Machine-learning estimates, not calculations

ML-predicted r2SCAN+rVV10 gives Cu2ZnGeSe4(101) grown on CaMg2N2(10-11) a work per unit area to separate the interface into two free surfaces of 0.77 J/m2.

ML-predicted r2SCAN+rVV10 predicts that a K(110) coating on YF3(010) (remark: this method failed a lab check: a work of adhesion's change between two substrates) has a reversible work per unit area to separate the interface into two free surfaces of 0.4 J/m2.

ML-predicted r2SCAN+rVV10 predicts that HfGe2(010) grown on CdF2(110) (remark: this method failed a lab check: work of separation) has a work per unit area to separate the interface into two free surfaces of 1.74 J/m2.

ML-predicted r2SCAN+rVV10 gives Ti2GaN(0001) grown on hexagonal MoS2(0001) (remark: this method failed a lab check: work of separation) a work per unit area to separate the interface into two free surfaces of 2.15 J/m2.

ML-predicted r2SCAN+rVV10 gives P63/mmc Zn(0001) on Fm-3m Li2Te(110) (remark: this method failed a lab check: work of separation) a work per unit area to separate the interface into two free surfaces of 0.49 J/m2.

ML-predicted r2SCAN+rVV10 predicts that ilmenite-type CaSnO3(0001) grown on NaScO2(0001) has a work per unit area to separate the interface into two free surfaces of 1.93 J/m2.

ML-predicted r2SCAN+rVV10 predicts that F-43m InSb(111)B on P-3m1 Mg3Sb2(10-11) has a work per unit area to separate the interface into two free surfaces of 0.87 J/m2.

ML-predicted r2SCAN+rVV10 gives ZrSiO4(110) grown on MnF2(101) a work per unit area to separate the interface into two free surfaces of 1.28 J/m2.

ML-predicted r2SCAN+rVV10 gives PdSb2(100) grown on cubic SrZrO3(100) (remark: this method failed a lab check: work of separation) a work per unit area to separate the interface into two free surfaces of 0.68 J/m2.

ML-predicted r2SCAN+rVV10 gives CaO(100) grown on SrCl2(110) a work per unit area to separate the interface into two free surfaces of 0.6 J/m2.

ML-predicted r2SCAN+rVV10 gives β-Co(110) grown on ZrPtGe(100) a work per unit area to separate the interface into two free surfaces of 4.36 J/m2.

ML-predicted r2SCAN+rVV10 gives MoSi2(110) grown on NbAu2(11-20) a work per unit area to separate the interface into two free surfaces of 3.6 J/m2.

ML-predicted r2SCAN+rVV10 gives VRh3(111) grown on Cr3Si(111) a work per unit area to separate the interface into two free surfaces of 5.03 J/m2.

ML-predicted r2SCAN+rVV10 gives SrZrN2(10-14) grown on cubic CdS(110) a work per unit area to separate the interface into two free surfaces of 0.81 J/m2.

ML-predicted r2SCAN+rVV10 predicts that Ru(10-10) grown on Pd(110) has a work per unit area to separate the interface into two free surfaces of 4.31 J/m2.

ML-predicted r2SCAN+rVV10 gives Ba(110) on Sn-ended CaSnO3(010) (orthorhombic perovskite structure) (remark: this method failed a lab check: a work of adhesion's change between two substrates) a reversible work per unit area to separate the interface into two free surfaces of 3.11 J/m2.

ML-predicted r2SCAN+rVV10 gives RbTbS2(10-14) grown on PbTe(111) a work per unit area to separate the interface into two free surfaces of 0.44 J/m2.

ML-predicted r2SCAN+rVV10 predicts that Ni3S2(10-11) grown on Sc3InN(100) has a work per unit area to separate the interface into two free surfaces of 2.45 J/m2.

ML-predicted r2SCAN+rVV10 predicts that Fm-3m DyH2(110) on Pnma BaCu2S2(001) (remark: this method failed a lab check: work of separation) has a work per unit area to separate the interface into two free surfaces of 1.81 J/m2.

ML-predicted r2SCAN+rVV10 gives WC(10-10) grown on CrB(010) a work per unit area to separate the interface into two free surfaces of 6.56 J/m2.

ML-predicted r2SCAN+rVV10 gives NbGe2(10-10) grown on SiGe(110) (remark: this method failed a lab check: work of separation) a work per unit area to separate the interface into two free surfaces of 2.24 J/m2.

ML-predicted r2SCAN+rVV10 gives Mg2Sn(111) grown on Tm2O2S(0001) a work per unit area to separate the interface into two free surfaces of 1.02 J/m2.

ML-predicted r2SCAN+rVV10 predicts that FeSn(0001) grown on ZrB2(10-11) has a work per unit area to separate the interface into two free surfaces of 3.91 J/m2.

ML-predicted r2SCAN+rVV10 predicts that TiN(100) grown on ScNiBi(100) (remark: this method failed a lab check: work of separation) has a work per unit area to separate the interface into two free surfaces of 1.72 J/m2.

ML-predicted r2SCAN+rVV10 predicts that a Na(110) coating on YF3(111) (remark: this method failed a lab check: a work of adhesion's change between two substrates) has a reversible work per unit area to separate the interface into two free surfaces of 0.6 J/m2.

ML-predicted r2SCAN+rVV10 predicts that F-43m NbRuSb(100) on I-42m Cu2CdSnTe4(001) has a work per unit area to separate the interface into two free surfaces of 2.1 J/m2.

ML-predicted r2SCAN+rVV10 predicts that Pm-3m TmIn3(111) on Pnnm Zr2Se(010) has a work per unit area to separate the interface into two free surfaces of 2.07 J/m2.

ML-predicted r2SCAN+rVV10 gives Ta2B(001) grown on SrHfO3(010) (remark: this method failed a lab check: work of separation) a work per unit area to separate the interface into two free surfaces of 2.58 J/m2.

ML-predicted r2SCAN+rVV10 predicts that R-3m Sb(0001) on P-421c Pd4S(100) has a work per unit area to separate the interface into two free surfaces of 1.98 J/m2.

ML-predicted r2SCAN+rVV10 predicts that P41212 Ti5Si4(001) on Pm-3m NbIr3(110) has a work per unit area to separate the interface into two free surfaces of 5.05 J/m2.

ML-predicted r2SCAN+rVV10 gives tetragonal MoO2(001) grown on Nb(100) a work per unit area to separate the interface into two free surfaces of 3.3 J/m2.

ML-predicted r2SCAN+rVV10 predicts that V3B4(001) grown on CuBSe2(103) (remark: this method failed a lab check: work of separation) has a work per unit area to separate the interface into two free surfaces of 2.37 J/m2.